Surrogate-model predictions

- baddeleyite-type HfO2, interstitial O atom and interstitial Be side by side: surrogate HSE06 energy lowering upon pairing, Be_i(+2) + O_i(0) → Be_i–O_i(+2) 0.2 eV